These calculated values have been blurred a little, so none is exact

We ran approximate HSE06 on H interstitial [-1] in germanium and found that its migration barrier (in all three dimensions) is 0.37 eV.